Estimates from a network trained on simulations for possibly hypothetical materials (not calculations)

cubic ScPd3(111) on rhombohedral indium fluoride (10-14), lattice match 2 by ML-r2SCAN+rVV10 with HSE06 band edges (remark: this method failed a lab check) => hole barrier 5.7 eV
α2-Ti3Al(0001) on monoclinic germanium disulfide (001) by ML-r2SCAN+rVV10 with HSE06 band edges (remark: this method failed a lab check) => hole barrier 1.9 eV
tetragonal niobium phosphide (101) on monoclinic HgCdO2(010) by ML-r2SCAN+rVV10 with HSE06 band edges (remark: this method failed a lab check) => hole barrier 1.9 eV
P-6m2 TaN(10-10) on Pmc21 AlGaN2(100) [wurtzite (11-20)] by ML-r2SCAN+rVV10 with HSE06 band edges (remark: this method failed a lab check) => hole barrier 2.4 eV
cubic scandium monoselenide (100) on cubic zinc gallate (100) by ML-r2SCAN+rVV10 with HSE06 band edges (remark: this method failed a lab check) => hole barrier 4.1 eV
D03 triiron silicide (110) on orthorhombic barium titanate (100) by ML-r2SCAN+rVV10 with HSE06 band edges (remark: this method failed a lab check) => hole barrier 3.0 eV
Cmcm CaAg(010) on P-4m2 AlGaAs2(100) [zincblende (110)] by ML-r2SCAN+rVV10 with HSE06 band edges (remark: this method failed a lab check) => hole barrier 0.8 eV
orthorhombic Ti3B4(001) on thulium oxyorthosilicate (110) (Cmc21) by ML-r2SCAN+rVV10 with HSE06 band edges (remark: this method failed a lab check; 4f levels left out) => hole barrier 4.9 eV
marcasite-type copper diselenide (001) on orthorhombic silver copper sulfide (001) by ML-r2SCAN+rVV10 with HSE06 band edges (remark: this method failed a lab check) => hole barrier 0.2 eV
Fm-3m Cu(111) on I4/mmm Ba2ZrO4(001) by ML-r2SCAN+rVV10 with HSE06 band edges (remark: this method failed a lab check) => hole barrier 3.0 eV
hexagonal cadmium(10-10) on rhombohedral RbTbSe2(0001) by ML-r2SCAN+rVV10 with HSE06 band edges (remark: this method failed a lab check; 4f levels left out) => hole barrier 0.0 eV
rhombohedral PtTe(0001) on rhombohedral lithium tantalate (11-20) by ML-r2SCAN+rVV10 with HSE06 band edges (remark: this method failed a lab check) => hole barrier 3.6 eV
tetragonal zirconium dihydride (112) on tetragonal InGaSb2(100) [zincblende (110)] by ML-r2SCAN+rVV10 with HSE06 band edges (remark: this method failed a lab check) => hole barrier 0.2 eV
cubic ZrIr3(110) on CaFe2O4-type strontium yttrium oxide (101) by ML-r2SCAN+rVV10 with HSE06 band edges (remark: this method failed a lab check) => hole barrier 3.3 eV
bcc chromium(100) on rhombohedral magnesium cyanamide (01-12) by ML-r2SCAN+rVV10 with HSE06 band edges (remark: this method failed a lab check) => hole barrier 3.4 eV
P6/mmm La10Si8O3(10-10) on P4mm BaTiO3(100) by ML-r2SCAN+rVV10 with HSE06 band edges (remark: this method failed a lab check) => hole barrier 3.2 eV
hexagonal niobium diboride (10-11) on rhombohedral yttrium oxyfluoride (0001) by ML-r2SCAN+rVV10 with HSE06 band edges (remark: this method failed a lab check) => hole barrier 3.9 eV
L12 NbRh3(100) on orthorhombic barium zinc fluoride (010) by ML-r2SCAN+rVV10 with HSE06 band edges (remark: this method failed a lab check) => hole barrier 6.1 eV
Fm-3m Au(111) on Pmn21 AgCu2PS4(110) by ML-r2SCAN+rVV10 with HSE06 band edges (remark: this method failed a lab check) => hole barrier 0.9 eV
B2 VTc(100) on cubic sodium chloride (100) by ML-r2SCAN+rVV10 with HSE06 band edges (remark: this method failed a lab check) => hole barrier 5.4 eV
Fm-3m ZrN(100) on F-43m ZnTe(111)B, fit 3 by ML-r2SCAN+rVV10 with HSE06 band edges (remark: this method failed a lab check) => hole barrier 1.6 eV
cubic niobium nitride (100) on X1-La2SiO5(100) by ML-r2SCAN+rVV10 with HSE06 band edges (remark: this method failed a lab check) => hole barrier 4.4 eV
Fm-3m Al(111) on P-3m1 MgCl2(0001), fit 2 by ML-r2SCAN+rVV10 with HSE06 band edges (remark: this method failed a lab check) => hole barrier 4.9 eV
hexagonal Nb3Te4(11-20) on orthorhombic red lead (100) by ML-r2SCAN+rVV10 with HSE06 band edges (remark: this method failed a lab check) => hole barrier 1.6 eV